Properties predicted by machine learning

Crystal & Space group & Case & Functional & O adsorption energy (r2SCAN) [eV] \\
\hline
RbW6Se7 & R-3 & (10-11) surface & ML-r²SCAN & 0.51 \\